According to ML-r2SCAN, quasi-harmonic to first order, B4Rh6Sr in P6/mmm has a mean linear thermal expansion at 300 K by r2SCAN of 7.8 10⁻⁶/K. According to ML-r2SCAN, quasi-harmonic to first order, BaSe2O5 in P21/c has a mean linear thermal expansion at 300 K by r2SCAN of 18.0 10⁻⁶/K. According to ML-r2SCAN, quasi-harmonic to first order, Al3N4Sc in Cm has a mean linear thermal expansion at 300 K by r2SCAN of 3.2 10⁻⁶/K. At the ML-r²SCAN level, Ba2SiO4 in P21/c shows a mean linear thermal expansion at 300 K of 12.8 ppm/K. According to ML-r²SCAN, CuBe2GaSe4 in I-42m has a mean linear thermal expansion at 300 K of 8.8 ppm/K. According to ML-r²SCAN, As3Cu6S4Se8 in P-42m has a mean linear thermal expansion at 300 K of 11.7 ppm/K. According to ML-r²SCAN, AlLiMn3Na2P17Si3 in Cmce has a mean linear thermal expansion at 300 K of 11.3 ppm/K. At the ML-r2SCAN, quasi-harmonic to first order level, Sr2Ni8P in Amm2 shows a mean linear thermal expansion at 300 K by r2SCAN of 12.4 10⁻⁶/K. According to ML-r2SCAN+rVV10, MgSe4W in P-6m2 has a mean linear thermal expansion at 300 K of 9.6 ppm/K. According to ML-r²SCAN, Fe6GaNZn in F-43m has a mean linear thermal expansion at 300 K of 13.2 ppm/K. According to ML-r2SCAN, quasi-harmonic to first order, LaMgSi3 in Cmcm has a mean linear thermal expansion at 300 K by r2SCAN of 14.5 10⁻⁶/K. At the ML-r2SCAN, quasi-harmonic to first order level, AgCuGa5Zn2 in P-1 shows a mean linear thermal expansion at 300 K by r2SCAN of 20.8 10⁻⁶/K. According to ML-r2SCAN, quasi-harmonic to first order, CLaNi in P4_2/mmc has a mean linear thermal expansion at 300 K by r2SCAN of 6.7 10⁻⁶/K. According to ML-r2SCAN, quasi-harmonic to first order, Cu3Sn in P6_3/mmc has a mean linear thermal expansion at 300 K by r2SCAN of 19.2 10⁻⁶/K. At the ML-r²SCAN level, Ga3V in I4/mmm shows a mean linear thermal expansion at 300 K of 12.3 ppm/K. According to ML-r²SCAN, CoNi3 in Pm-3m has a mean linear thermal expansion at 300 K of 11.3 ppm/K. According to ML-r2SCAN, quasi-harmonic to first order, Al2MoTi in P3 has a mean linear thermal expansion at 300 K by r2SCAN of 8.3 10⁻⁶/K. At the ML-r2SCAN, quasi-harmonic to first order level, BeO9Si4 in Aem2 shows a mean linear thermal expansion at 300 K by r2SCAN of 3.2 10⁻⁶/K. According to ML-r2SCAN, quasi-harmonic to first order, Co3Pt4 in R-3m has a mean linear thermal expansion at 300 K by r2SCAN of 10.7 10⁻⁶/K. According to ML-r2SCAN+rVV10, quasi-harmonic to first order, Cs2CdTiS4 in Cmcm has a mean linear thermal expansion at 300 K by r2SCAN of 21.5 10⁻⁶/K. At the ML-r²SCAN level, B2Fe3Ni3 in P2_1 shows a mean linear thermal expansion at 300 K of 10.4 ppm/K. According to ML-r²SCAN, O4Pd2Si in Pnma has a mean linear thermal expansion at 300 K of 5.3 ppm/K. At the ML-r2SCAN+rVV10, quasi-harmonic to first order level, Ag5Pd9S16V6 in P4/mmm shows a mean linear thermal expansion at 300 K by r2SCAN of 9.7 10⁻⁶/K. At the ML-r²SCAN level, In4Ga2S9 in I41/amd shows a mean linear thermal expansion at 300 K of 9.1 ppm/K.